Learned estimates of DFT results (not simulated directly):

ML-r²SCAN run on AlInCuAg (P4/mmm) finished: ε2 at 1.25 eV excluding the intraband (Drude) term = 43.8
ML-r2SCAN+rVV10 run on CsLaS2 (R-3m) finished: mh* along c = 3.6 m0
ML-r2SCAN shifted to the HSE06 gap run on AgAl5S8 (C2) finished: refractive-index anisotropy at 589 nm = 0.0229
ML-r²SCAN run on ZrBeAs (Pnma) finished: DOS at EF = 0.399 per eV per atom